Mg3CaSiN4 (I4_1/a), Cr atom occupying a Mg lattice site; ML-HSE06 hybrid DFT (remark: further charges may be stable); (+1/0) defect level above the top of the valence band 2.17 eV
NbTe2 (P63/mmc), (0001) surface; ML-r2SCAN meta-GGA; γ_surf 0.09 J/m²